Machine-learning estimates, not calculations

- Hf0.5Zr0.5O2 in hafnia's polar orthorhombic form, with Hf and Zr in alternate (001) planes, Ge on Zr's site next to P on Hf's site: ML-predicted HSE06 (remark: shallow levels aren't counted) ε(+2/+1) referenced to the valence band edge 0.63 eV
- α-quartz SiO2, 1NN complex of one Zn atom in place of a host Si atom with the N_O substitutional defect: surrogate HSE06 (remark: shallow levels aren't counted) transition level above valence band (-1/-2) 4.54 eV
- bulk 2H-WSe2, complex of Al substituting for W and a missing Se atom: ML-estimated HSE06 binding energy at E_F = the valence band's top 0.9 eV
- bulk 2H-WS2, Cu_W-H_i complex: ML-HSE06 charge-neutral pair binding energy 1.94 eV
- α-Al2O3, complex of a Ba_Al substitution and F replacing an O atom: estimated HSE06 (remark: shallow levels aren't counted) position of the +1/0 level above the VBM 1.18 eV
- 3C-SiC, Au_i, q = -1: ML-r2SCAN diffusion barrier 1.81 eV
- polar orthorhombic HfO2, complex of an interstitial O atom and the B-on-Hf substitution at nearest-neighbour separation: ML-estimated HSE06 energy gain upon B_Hf(0) + O_i(+2) → B_Hf–O_i(+2) 1.7 eV
- β-Si3N4, Br substituting for N as a nearest neighbour of O at an interstitial site: ML-predicted HSE06 binding energy, neutral complex from neutral partners 5.27 eV
- diamond cubic Si in Fd-3m, Sb on Si's site next to interstitial vanadium (V, which isn't a vacancy): ML-predicted DFT-HSE06 pairing energy (positive = bound) for Fermi energy at the conduction band edge 0.34 eV
- monoclinic ZrO2, nearest-neighbor pair of titanium on the zirconium site and indium replacing a zirconium atom: ML-estimated HSE06 (remark: shallow levels aren't counted) ε(0/-1) above the valence band maximum 0.67 eV
- crystalline InGaZnO4, with Ga and Zn ordered in rows, Na on Zn's site next to interstitial F: ML-HSE06 (remark: shallow levels aren't counted) location of ε(+1/0) above the valence band edge 0.39 eV
- cubic GaAs, nearest-neighbor pair of a tellurium atom occupying an arsenic site and germanium at a gallium site: ML-HSE06 pair binding energy at total charge +2 -0.48 eV
- β-Ga2O3, interstitial Fe in the first coordination shell of a single Na interstitial: ML-HSE06 (remark: shallow levels aren't counted) transition level for +3/+2 relative to the VBM 1.77 eV
- bixbyite In2O3 in Ia-3, Zr on In's site next to interstitial C: estimated HSE06 binding energy associated with Zr_In(+1) + C_i(+2) → Zr_In–C_i(+3) -0.5 eV
- h-BN in P63/mmc, N monovacancy next to the F_N substitutional defect: ML-HSE06 association energy for F_N(+1) + v_N(+1) → F_N–v_N(+2) -0.28 eV
- ZnO in P63mc, interstitial P diffusion, wurtzite, charge +1: surrogate r2SCAN migration barrier 1.16 eV